These calculated values have been blurred a little, so none is exact

- beta-Ga2O3 in C2/m, Ca on Ga's site next to a vacancy of Ga: approximate HSE06 hybrid DFT (remark: Ca_Ga–v_Ga(-3) may not be converged; Ca_Ga–v_Ga can rearrange into a lower defect; the host may rearrange around v_Ga(-2); v_Ga can rearrange into a lower defect) association energy (positive if bound) for Ca(Ga)^- + V(Ga)^2- -> (Ca(Ga)–V(Ga))^3- -0.35 eV
- C in Fd-3m, interstitial Ag diffusion, diamond-cubic, q = 0, unpaired electrons: 3: approximate HSE06 hybrid DFT (remark: If the spin changes on the way, to 1 unpaired electrons, the barrier in r2SCAN could be as low as 4.51 eV; If the spin changes on the way, to 1 unpaired electrons, the barrier in HSE06 could be as low as 4.36 eV) 3D migration barrier 5.94 eV
- GaInO4Zn in P2/m, complex formed by a Li dopant on a Zn site and a Hf dopant on an In site (Li(Zn)–Hf(In)), alloy in an ordered configuration: approximate HSE06 hybrid DFT association energy (positive if bound) for Hf(In)^+ + Li(Zn)^- -> (Hf(In)–Li(Zn))^0 0.49 eV
- Al2O3 in C2/m, La migration by the interstitial mechanism, θ-phase, charge +3: approximate r2SCAN meta-GGA migration energy barrier along the [0 1 0] direction 1.62 eV
- ZnS in F-43m, Cl migration by the vacancy mechanism, zinc-blende, on S's site, paired with a vacancy of S, charge +1: approximate r2SCAN meta-GGA 3D migration barrier 2.7 eV
- zinc-blende GaAs in F-43m, Zn on Ga's site next to a vacancy of Ga: approximate HSE06 hybrid DFT (remark: Zn_Ga–v_Ga can rearrange into a lower defect; v_Ga can rearrange into a lower defect) association energy (positive if bound) for Zn(Ga)^- + V(Ga)^3- -> (Zn(Ga)–V(Ga))^4- -0.93 eV
- AlN in P63mc, interstitial Fe diffusion, wurtzite, q = +2: approximate r2SCAN meta-GGA (remark: At the highest saddle the closed shell isn't the lowest electronic state; If the spin changes on the way, to 4 unpaired electrons, the barrier in r2SCAN could be as low as 1.30 eV; In HSE06 the form with 4 unpaired electrons is 0.10 eV lower, and its own barrier is 1.11 eV; If the spin changes on the way, to 2 unpaired electrons, the barrier in r2SCAN in the smaller cell could be as low as 1.97 eV) migration barrier in the (0 0 1) plane 3.24 eV
- zinc-blende SiGe in F-43m, P on Si's site next to Sb on Si's site, an ordered alloy: approximate HSE06 hybrid DFT (remark: P_Si(+1) can rearrange into a lower defect) association energy (positive if bound) for P(Si)^+ + Sb(Si)^+ + e⁻ -> (P(Si)–Sb(Si))^+ -0.34 eV
- rhombohedral perovskite AlLaO3, complex formed by a H interstitial defect and a Sr dopant on a La site (H(i)–Sr(La)): approximate HSE06 hybrid DFT transition level ε(0/+) measured from the VBM 0.28 eV
- Al5O12Y3 in Ia-3d, vacancy-assisted diffusion of substitutional Cl on O sites, garnet, q = +1: approximate r2SCAN meta-GGA (remark: At the highest saddle the closed shell isn't the lowest electronic state) 3D migration barrier 3.7 eV
- monoclinic O2Zr in P21/c, complex formed by a Ti dopant on a Zr site and a F dopant on an O site (Ti(Zr)–F(O)): approximate HSE06 hybrid DFT association energy (positive if bound) for F(O)^+ + Ti(Zr)^- -> (F(O)–Ti(Zr))^0 0.69 eV
- 2H-MoS2, complex formed by a Mo monovacancy and a Mo monovacancy (V(Mo)–V(Mo)): approximate HSE06 hybrid DFT (remark: v_Mo–v_Mo(-3) may not be converged; v_Mo–v_Mo can rearrange into a lower defect) transition level ε(3-/2-) measured from the VBM 0.85 eV